Formula; Space group; Theory; Resistivity times mean free path along best axis [×10⁻¹⁶ Ω m²]
Ga2 Ir1 Nb2 V1; P6̄m2, #187; ML-r2SCAN meta-GGA; 17.3
Ca1 Pd2 Sr2; Immm, #71; ML-r2SCAN meta-GGA; 19.8
Ge5 Se2; Cmmm, #65; ML-r2SCAN+rVV10; 121
Co5 Ge3; P6̄2m, #189; ML-r2SCAN meta-GGA; 16.5
MnCo2PtRe4; R-3m; ML-r2SCAN meta-GGA; 10.0
Au1 In1 Pt2; Fmmm, #69; ML-r2SCAN meta-GGA; 18.0
Na2CrGePt; P4mm; ML-r2SCAN meta-GGA; 19.6
BeCo3Te2; P6/mmm; ML-r2SCAN meta-GGA; 16.8